Source of all values: a machine-learned model estimating the named method's output, not calculations or measurements. Some random noise has been added.

The interfacial work of separation for TiN(001) on Zr-ended orthorhombic perovskite-type SrZrO3(010) with 11.1 N atoms per square nanometre where the two meet (remark: not checked against measurements), according to ML-predicted r2SCAN, is 0.02 J/m².
For a layer of Tl(0001) on a substrate of PtCoO2(11-20) (delafossite structure) with 1.25 ML of O sandwiched between them (remark: this method has passed no lab check, and failed one on pairs that react), the work of separation (relaxed, with the impurity staying on whichever surface gives the lower energy) expected from ML-predicted r2SCAN+rVV10 is about 1.5 J/m².
The short answer is that the ML-predicted r2SCAN+rVV10 interfacial work of separation (both surfaces relaxed, impurity retained by the one that binds it more strongly) for the Fe(110)/Pt-ended delafossite-type PtCoO2(0001) interface after the addition of C impurities at 2.9e14 cm⁻² (remark: this method has passed no lab check, and failed one on pairs that react) is 5.2 J/m².
System: RuAl(110) on Sr-ended SrHfO3(101) (orthorhombic perovskite structure) with 4.5 atoms/nm² of B where the two meet (remark: not checked against measurements); functional: ML-predicted r2SCAN; film-substrate work of separation (including relaxation, with the impurity remaining on the surface where it is more stable): about 1.6 J/m2.
The entry for PtCoO2(01-12) (delafossite structure) covered first with 11.6 atoms of O per square nanometre and then with Pt(001) (remark: not checked against measurements) records the ML-predicted r2SCAN relaxed work of separation as about 1.5 J/m2.
Result for Nb2O5(110) (B-type pentoxide structure) coated with W(110), with 3.4 atoms/nm² of H at the boundary (remark: this method failed a lab check: a work of adhesion's change between two substrates), ML-predicted r2SCAN+rVV10 level, work of separation after relaxation: about 1.66 J/m².
In this work, the relaxed separation energy per unit area for Ca(111) on Al-ended V2AlC(0001) (211 MAX structure) with S at 0.43 monolayer coverage trapped beneath the film (remark: this method has passed no lab check, and failed one on pairs that react) at the ML-predicted r2SCAN+rVV10 level is about 2.2 J/m2.
For the relaxed work of separation (cost per unit area of detaching the film, with the impurity on the more favourable face) for a film of Pt(001) on delafossite-type PtCoO2(11-20) with 5.8 H atoms per square nanometre at the interface (remark: this method has passed no lab check, and failed one on pairs that react), the ML-predicted r2SCAN+rVV10 value is about 2.2 J/m2.
The ML-predicted r2SCAN data give the interfacial work of separation (both surfaces relaxed, impurity retained by the one that binds it more strongly) for Cr(110) on YOF(0001) (rhombohedral oxyfluoride structure) with a sheet density of 5.0e14 S atoms per cm² trapped beneath the film (remark: not checked against measurements) as about 0.1 J/m².
Applied to the In(101)/rock salt-type LiF(110) interface with 3.0 F atoms per square nanometre (remark: this method failed a lab check: a work of adhesion's change between two substrates), ML-predicted r2SCAN+rVV10 gives the impurity-modified work of separation as about 0.72 J/m2.
We report the ML-predicted r2SCAN+rVV10 relaxed work of separation (cost per unit area of detaching the film, with the impurity on the more favourable face) for TiAl(101) deposited over Mn at 6.8 atoms per nm² on Hf-ended SrHfO3(101) (orthorhombic perovskite structure) (remark: this method failed a lab check: a work of adhesion's change between two substrates) as 2.2 J/m².
The short answer is that the ML-predicted r2SCAN relaxed work of adhesion for a film of Cu(111) on Hf-ended HfB2(0001) (aluminium diboride structure) with 1/2 ML of Si at the interface (remark: not checked against measurements) is 2.63 J/m2.
Evaluating the interfacial work of separation for the Ru(0001)-on-X1 oxyorthosilicate-type La2SiO5(-101) interface carrying 9.7 atoms/nm² of C (remark: this method failed a lab check: a work of adhesion's change between two substrates) with ML-predicted r2SCAN+rVV10 gives 1.4 J/m2.
The predicted relaxed work of separation (impurity left on the energetically preferred surface) for a film of TiN(001) on rock salt-type NaCl(001) with C at a coverage of 0.17 ML at the interface (remark: not checked against measurements), using ML-predicted r2SCAN, is about 0.23 J/m2.
